Machine-learning estimates, not calculations

According to ML-predicted r2SCAN+rVV10, tetragonal Cu<sub>2</sub>HgGeS<sub>4</sub>(001) on cubic Cu<sub>3</sub>NbSe<sub>4</sub>(100) has a work per unit area to separate the interface into two free surfaces of 0.73 J/m². At the ML-predicted r2SCAN+rVV10 level, Immm Na2PtO2(011) on P63mc AlN(10-10) shows a work per unit area to separate the interface into two free surfaces of 2.05 J/m². At the ML-predicted r2SCAN+rVV10 level, rhombohedral KErTe<sub>2</sub>(10-14) on cubic Si(110) shows a work per unit area to separate the interface into two free surfaces of 0.81 J/m². At the ML-predicted r2SCAN+rVV10 level, tetragonal TiAl(001) on antifluorite Rh<sub>2</sub>P(100) shows a work per unit area to separate the interface into two free surfaces of 6.78 J/m². According to ML-predicted r2SCAN+rVV10, tetragonal Ba<sub>2</sub>OTe(001) on cubic MgTe<sub>2</sub>(100) has a work per unit area to separate the interface into two free surfaces of 0.37 J/m². At the ML-predicted r2SCAN+rVV10 level, NaCl-type InTe(100) on cubic antiperovskite Sr<sub>3</sub>BiN(110) (remark: this method failed a lab check: work of separation) shows a work per unit area to separate the interface into two free surfaces of 0.82 J/m². At the ML-predicted r2SCAN+rVV10 level, cubic TiW(110) [bcc (110)] on bct In(001) shows a work per unit area to separate the interface into two free surfaces of 2.69 J/m². According to ML-predicted r2SCAN+rVV10, Ta-terminated Ta<sub>2</sub>N(10−11) covered by Nb(110) (remark: this method has passed no lab check, and failed one on pairs that react) has a reversible work per unit area to separate the interface into two free surfaces of 4.48 J/m². According to ML-predicted r2SCAN+rVV10, tetragonal NbPd<sub>3</sub>(001) on trigonal AgScSe<sub>2</sub>(10-14) (remark: this method failed a lab check: work of separation) has a work per unit area to separate the interface into two free surfaces of 2.06 J/m². At the ML-predicted r2SCAN+rVV10 level, hexagonal Hf<sub>5</sub>Ge<sub>3</sub>(10-10) on CaF2-type NiSi<sub>2</sub>(110) shows a work per unit area to separate the interface into two free surfaces of 3.73 J/m². At the ML-predicted r2SCAN+rVV10 level, ZnTiO<sub>3</sub>(10−14) covered by Al(001) (remark: this method failed a lab check: a work of adhesion's change between two substrates) shows a reversible work per unit area to separate the interface into two free surfaces of 1.42 J/m². According to ML-predicted r2SCAN+rVV10, R-3m Bi2GeTe4(0001) on R-3m KErTe2(0001) has a work per unit area to separate the interface into two free surfaces of 0.29 J/m². According to ML-predicted r2SCAN+rVV10, HfGeO<sub>4</sub>(112) covered by Sn(100) (remark: this method failed a lab check: a work of adhesion's change between two substrates) has a reversible work per unit area to separate the interface into two free surfaces of 1.09 J/m². At the ML-predicted r2SCAN+rVV10 level, hexagonal Hf<sub>5</sub>Ge<sub>3</sub>(10-10) on cubic Ba<sub>3</sub>SnO(110) shows a work per unit area to separate the interface into two free surfaces of 1.51 J/m². According to ML-predicted r2SCAN+rVV10, orthorhombic Sr<sub>3</sub>GeO(100) on cubic TiNiSn(110) has a work per unit area to separate the interface into two free surfaces of 1.48 J/m². According to ML-predicted r2SCAN+rVV10, cubic Laves phase LuIr<sub>2</sub>(111) on β-Zr<sub>2</sub>N<sub>2</sub>S(0001) (remark: this method failed a lab check: work of separation) has a work per unit area to separate the interface into two free surfaces of 2.37 J/m².